Surrogate-model predictions for known or invented materials

GeSiS4 (I-4, #82), Ga-for-Si substitution (Ga(Si))
functional: an ML model of the study of a defect (r2SCAN, against HSE06's band edges)
remark: further charges may be stable
defect's formation energy in mid-gap, under the growth that favours it: 0.3 eV

SrCaO2 (I41/amd), interstitial Ru
functional: an ML model of the study of a defect (r2SCAN, against HSE06's band edges)
remark: further charges may be stable
defect's formation energy in mid-gap, under the growth that favours it: 6.8 eV

Ag2GeS3 (Cmc2_1, #36), Al-for-Ge substitution (Al(Ge)), in the growth that favours it most
functional: ML-r2SCAN with HSE06 band edges
remark: further charges may be stable
formation energy with Fermi level in mid gap: 0.3 eV

HgZnSi2As4 (I-4, #82), O-for-As substitution (O(As)), in the growth that favours it most
functional: ML-r2SCAN with HSE06 band edges
remark: further charges may be stable
formation energy with Fermi level in mid gap: 2.4 eV

kesterite Ag2ZnSnTe4, Sr-for-Ag substitution (Sr(Ag)), in the growth that favours it most
functional: ML-r2SCAN+rVV10 with HSE06 band edges
remark: further charges may be stable
formation energy with Fermi level in mid gap: 1.5 eV

Ga3ScAs4 (P-43m, #215), Sc on the Ga site (Sc(Ga)), in the growth that favours it most
functional: ML-r2SCAN+rVV10 with HSE06 band edges
remark: further charges may be stable
formation energy with Fermi level in mid gap: 1.1 eV

CaMg3Al2Te7 (P1), Ni on Mg's site
functional: an ML model of the study of a defect (r2SCAN, against HSE06's band edges)
remark: further charges may be stable
defect's formation energy in mid-gap, under the growth that favours it: 0.9 eV

TiO2 (P4_2/mnm, #136), Ce-for-Ti substitution (Ce(Ti)), in the growth that favours it most
functional: ML-r2SCAN with HSE06 band edges
remark: further charges may be stable
formation energy with Fermi level in mid gap: 2.1 eV

TaVO5 (P2_1/c, #14), Ti-for-Ta substitution (Ti(Ta)), in the growth that favours it most
functional: ML-r2SCAN with HSE06 band edges
remark: further charges may be stable
formation energy with Fermi level in mid gap: 1.0 eV

Ga2Te3 (Cc), Si on Ga's site, in the growth that favours it most
functional: ML-r2SCAN+rVV10 with HSE06 band edges
remark: further charges may be stable
formation energy with Fermi level in mid gap: 0.9 eV

BaSr2MgSi2O8 (P-3m1, #164), Na-for-Mg substitution (Na(Mg)), in the growth that favours it most
functional: ML-r2SCAN with HSE06 band edges
remark: further charges may be stable
formation energy with Fermi level in mid gap: -0.9 eV

Ba2CaWO6 (I4/m, #87), F-for-O substitution (F(O)), in the growth that favours it most
functional: ML-r2SCAN with HSE06 band edges
remark: further charges may be stable
formation energy with Fermi level in mid gap: -0.8 eV

Lu3ScO6 (R-3, #148), Zr-for-Lu substitution (Zr(Lu)), in the growth that favours it most
functional: ML-r2SCAN with HSE06 band edges
remark: further charges may be stable
formation energy with Fermi level in mid gap: -1.4 eV

Al2Zn2CuS5 (I-42m, #121), Zn vacancy (V(Zn)), in the growth that favours it most
functional: ML-r2SCAN with HSE06 band edges
remark: further charges may be stable
formation energy with Fermi level in mid gap: -0.1 eV

TiGeO4 (Cmmm, #65), Ga-for-Ti substitution (Ga(Ti))
functional: an ML model of the study of a defect (r2SCAN, against HSE06's band edges)
remark: further charges may be stable
defect's formation energy in mid-gap, under the growth that favours it: 0.6 eV

Sb2Te3 (C2/m, #12), H at an interstitial site (H(i))
functional: an ML model of the study of a defect (r2SCAN+rVV10, against HSE06's band edges)
remark: further charges may be stable
defect's formation energy in mid-gap, under the growth that favours it: 1.5 eV